Crystal & Space group & Method & Rms Fermi velocity [×10⁵ m/s] \\
\hline
SrAg3Rh4O12 & Im-3 & ML-r²SCAN & 2.0 \\
Y3TiCr4B16 & P1 & ML-r²SCAN & 1.9 \\
monoclinic Pt$_2$Sn$_3$GaIn$_5$ & Cm, #8 & ML-r²SCAN & 7.1 \\
orthorhombic Au$_6$RhPtCu$_6$Fe$_5$Mn$_5$ & Cmmm, #65 & ML-r²SCAN & 5.1 \\
Sc5Mo & Cmmm & ML-r²SCAN & 2.0 \\
tetragonal Pd$_2$Ti$_4$La & I4$_1$/amd, #141 & ML-r²SCAN & 2.2 \\
monoclinic Sn$_2$In$_3$PdBa$_3$ & Pc, #7 & ML-r²SCAN & 4.1 \\
trigonal Sn$_6$Nb$_{10}$C & P-31m, #162 & ML-r²SCAN & 3.0 \\
tetragonal Pd$_3$Mg$_2$Sc & P4/mmm, #123 & ML-r²SCAN & 7.0 \\
tetragonal FeErGe & P4/nmm, #129 & ML-r²SCAN & 3.1 \\
rhombohedral Zn$_7$In$_6$ & R-3m, #166 & ML-r²SCAN & 11 \\
orthorhombic SnIn$_3$Sr$_4$ & Pmm2, #25 & ML-r²SCAN & 3.9 \\
trigonal HfCrV & P3m1, #156 & ML-r²SCAN & 2.1 \\
monoclinic Ga$_{10}$Al$_4$Ta$_2$Y$_7$ & C2/m, #12 & ML-r²SCAN & 3.2 \\
tetragonal V$_3$Nb$_4$Si$_7$PC$_2$ & P4/nmm, #129 & ML-r²SCAN & 3.6 \\
monoclinic Bi$_4$Al$_2$Ba$_3$ & C2/m, #12 & ML-r²SCAN+rVV10 & 3.2 \\
rhombohedral IrIn$_5$Y$_5$Ca$_3$Sr$_2$ & R3m, #160 & ML-r²SCAN & 2.3 \\
tetragonal Zr$_9$TiZn$_8$B$_{18}$Rh$_3$ & P-42m, #111 & ML-r²SCAN & 3.9 \\
tetragonal Au$_3$Ir$_6$InZn$_2$Sr$_6$ & I4mm, #107 & ML-r²SCAN & 3.1 \\
rhombohedral PtV$_3$NaO$_6$ & R-3c, #167 & ML-r²SCAN & 1.8 \\
NbZn & Imma & ML-r²SCAN & 5.5 \\
hexagonal Ga$_3$AuBi$_3$Si$_2$ & P-62m, #189 & ML-r²SCAN & 8 \\
tetragonal Au$_6$Ga$_2$InSr$_9$ & P4/mmm, #123 & ML-r²SCAN & 5.6 \\
orthorhombic Ni$_{34}$NbHf$_9$Y$_6$Ge$_{12}$ & F222, #22 & ML-r²SCAN & 2.0 \\